Estimates, from a fitted model

# ML-estimated bandgap [eV]; ML-estimated Debye temperature θ_D [K]; ML-estimated polycrystalline bulk modulus [GPa]
MnO4Os 0.9 410 159
Na3GaTe3 (sodium gallium telluride) [P2_1/c, no. 14] 2.1 160 18.4
KInCuS3 (potassium indium copper sulfide) 1.7 232 32.8
Gd1.96Ho0.04SeO2 3.6 338 107
InSb2S4F 1.8 215 29.7
NdAsSe 0.9 281 80
Sb3BrO4 2.9 215 28.7
NaMgPS4 3.5 305 30.3
Fe10Si3O16 3.1 494 143
Eu2CdSb2Se3S4 1.3 201 44.9
Cu1.222In0.2594Ga4.9276Se7.591 1.8 254 48.5
K2S0.9Se0.1 2.1 241 21.4
Na2Sn(AsSe3)2 1.6 173 22.7
Eu11Mn6Sb12 (europium manganese antimonide) 0.43 197 38.1
CsAlSO 5.0 238 36.0
Yb(BiS2)2 0.9 193 52